Machine-learning estimates, not calculations

We ran ML-estimated r2SCAN+rVV10 on Mg(0001) on NbC(110) (rock salt type) (remark: this method has passed no lab check, and failed one on pairs that react) and found that its reversible work per unit area to separate the interface into two free surfaces is 2.84 J m⁻².
We ran ML-estimated r2SCAN+rVV10 on SrSn(111) [Cmcm] deposited on Hf2S(10-12) [P6_3/mmc] and found that its work per unit area to separate the interface into two free surfaces is 1.92 J m⁻².
When YGe3(010) [Cmcm] deposited on NaF(100) [Fm-3m] is calculated with ML-estimated r2SCAN+rVV10 (remark: this method failed a lab check: work of separation), the work per unit area to separate the interface into two free surfaces is 0.57 J m⁻².
We ran ML-estimated r2SCAN+rVV10 on Na(110) on MoO3(100) (molybdite type) (remark: this method failed a lab check: a work of adhesion's change between two substrates) and found that its reversible work per unit area to separate the interface into two free surfaces is 2.26 J m⁻².
When P-6m2 WC(11-20) on P-3m1 Ni2In3(10-10) is calculated with ML-estimated r2SCAN+rVV10, the work per unit area to separate the interface into two free surfaces is 3.4 J m⁻².
We ran ML-estimated r2SCAN+rVV10 on TbZn(110) [Pm-3m] deposited on Ni3N(10-11) [P6_322] and found that its work per unit area to separate the interface into two free surfaces is 3.7 J m⁻².
We ran ML-estimated r2SCAN+rVV10 on ScPd3(111) [Pm-3m] deposited on GeO2(10-10) [P3_121] (remark: this method failed a lab check: work of separation) and found that its work per unit area to separate the interface into two free surfaces is 3.09 J m⁻².
We ran ML-estimated r2SCAN+rVV10 on Cu(001) on Si-ended Mo3Si(110) (A15 structure) (remark: this method has passed no lab check, and failed one on pairs that react) and found that its reversible work per unit area to separate the interface into two free surfaces is 3.42 J m⁻².
We ran ML-estimated r2SCAN+rVV10 on ErMg(111) [Pm-3m] deposited on NiB(010) [Cmcm] and found that its work per unit area to separate the interface into two free surfaces is 3.02 J m⁻².
We ran ML-estimated r2SCAN+rVV10 on Co2FeAl(111) [Fm-3m] deposited on V2O5(001) [P2_1/m] (remark: this method failed a lab check: work of separation) and found that its work per unit area to separate the interface into two free surfaces is 2.28 J m⁻².
When Ce(001) on Sc-terminated ScB2(0001) (aluminium diboride type) is calculated with ML-estimated r2SCAN+rVV10 (remark: this method has passed no lab check, and failed one on pairs that react), the reversible work per unit area to separate the interface into two free surfaces is 2.06 J m⁻².
We ran ML-estimated r2SCAN+rVV10 on Fm-3m Al(100) on F-43m BN(100) (remark: this method failed a lab check: work of separation) and found that its work per unit area to separate the interface into two free surfaces is 2.69 J m⁻².
We ran ML-estimated r2SCAN+rVV10 on AlTi4N3(0001) [P6_3/mmc] deposited on Al2O3(0001) [R-3c] (remark: this method failed a lab check: work of separation) and found that its work per unit area to separate the interface into two free surfaces is 1.64 J m⁻².
We ran ML-estimated r2SCAN+rVV10 on C2/m NbSb2(20-1) on P63/mmc V2GaC(0001) and found that its work per unit area to separate the interface into two free surfaces is 3.42 J m⁻².
We ran ML-estimated r2SCAN+rVV10 on Cs2PtC2(11-20) [P-3m1] deposited on CsICl2(01-12) [R-3m] and found that its work per unit area to separate the interface into two free surfaces is 0.41 J m⁻².
We ran ML-estimated r2SCAN+rVV10 on BaPd(010) [Cmcm] deposited on Rb2CaH4(001) [I4/mmm] (remark: this method failed a lab check: work of separation) and found that its work per unit area to separate the interface into two free surfaces is 0.57 J m⁻².
When K2Te(110) [Fm-3m] deposited on LaFeO3(100) [Pnma] is calculated with ML-estimated r2SCAN+rVV10, the work per unit area to separate the interface into two free surfaces is 0.87 J m⁻².
When F-43m AgI(110) on P63/mmc CuScO2(10-10) is calculated with ML-estimated r2SCAN+rVV10, the work per unit area to separate the interface into two free surfaces is 0.32 J m⁻².
When K(110) [Im-3m] deposited on SrRuO3(010) [Pnma] is calculated with ML-estimated r2SCAN+rVV10, the work per unit area to separate the interface into two free surfaces is 2.04 J m⁻².
We ran ML-estimated r2SCAN+rVV10 on Im-3m Fe(100) on Pm-3m NbO(100) and found that its work per unit area to separate the interface into two free surfaces is 5.47 J m⁻².
When Ni2Si(001) [Pnma] deposited on RuAl(110) [Pm-3m] is calculated with ML-estimated r2SCAN+rVV10, the work per unit area to separate the interface into two free surfaces is 3.95 J m⁻².
When MgIn2S4(100) [Fd-3m] deposited on MgSc2S4(100) [Fd-3m] is calculated with ML-estimated r2SCAN+rVV10, the work per unit area to separate the interface into two free surfaces is 1.85 J m⁻².
We ran ML-estimated r2SCAN+rVV10 on Im-3m Mo(110) on P-4m2 AlGaAs2(112) [zincblende (110)] (remark: this method failed a lab check: work of separation) and found that its work per unit area to separate the interface into two free surfaces is 2.71 J m⁻².
We ran ML-estimated r2SCAN+rVV10 on Pt3Sn(111) on Ga-terminated Ti2GaC(0001) (211 MAX type) (remark: this method has passed no lab check, and failed one on pairs that react) and found that its reversible work per unit area to separate the interface into two free surfaces is 3.24 J m⁻².
We ran ML-estimated r2SCAN+rVV10 on Pd(110) [Fm-3m] deposited on RbLaO2(10-14) [R-3m] (remark: this method failed a lab check: work of separation) and found that its work per unit area to separate the interface into two free surfaces is 1.44 J m⁻².
When P-6m2 MoP(0001) on Im-3m Mo(111) is calculated with ML-estimated r2SCAN+rVV10, the work per unit area to separate the interface into two free surfaces is 4.89 J m⁻².
When P63/mmc Ru(10-11) on P63/mmc Nb2AlC(0001) is calculated with ML-estimated r2SCAN+rVV10, the work per unit area to separate the interface into two free surfaces is 5.93 J m⁻².
We ran ML-estimated r2SCAN+rVV10 on AgMg(110) on BaO-terminated BaTiO3(001) (cubic perovskite type) (remark: this method failed a lab check: a work of adhesion's change between two substrates) and found that its reversible work per unit area to separate the interface into two free surfaces is 0.57 J m⁻².
When MoO2(101) [P4_2/mnm] deposited on CuTe(001) [Pmmn] is calculated with ML-estimated r2SCAN+rVV10, the work per unit area to separate the interface into two free surfaces is 0.6 J m⁻².
When Sn(100) on CaTiO3(001) (orthorhombic perovskite type) is calculated with ML-estimated r2SCAN+rVV10 (remark: this method failed a lab check: a work of adhesion's change between two substrates), the reversible work per unit area to separate the interface into two free surfaces is 0.55 J m⁻².
We ran ML-estimated r2SCAN+rVV10 on Ti4O5(101) [I4/m] deposited on RbHoO2(10-14) [R-3m] (remark: this method failed a lab check: work of separation) and found that its work per unit area to separate the interface into two free surfaces is 2.23 J m⁻².
We ran ML-estimated r2SCAN+rVV10 on Sr3P2O8(0001) [R-3m] deposited on Ta2O5(100) [C2/c] and found that its work per unit area to separate the interface into two free surfaces is 0.91 J m⁻².